Properties predicted by machine learning for known or invented materials (not first-principles results).

We ran ML-r2SCAN+rVV10 on IrS2 (space group C2/m) and found that its mean sound speed is 3.20 km/s. When La2BePt4Al3 (space group P-4m2) is calculated with ML-DFT-r2SCAN, the wavelength (dip in reflectance) is 419 nm.